Machine-learning estimates, not calculations

{"formula": "Cu3AsS4(010) (Pmn21) covered by Nb2C(201) (Pnma)", "xc": "ML-r2SCAN+rVV10", "remark": "this method failed a lab check: work of separation", "work of interfacial separation [J/m^2]": 3.5}
{"formula": "In(110) (I4/mmm) covered by Ti(0001) (P63/mmc)", "xc": "ML-r2SCAN+rVV10", "work of interfacial separation [J/m^2]": 2.7}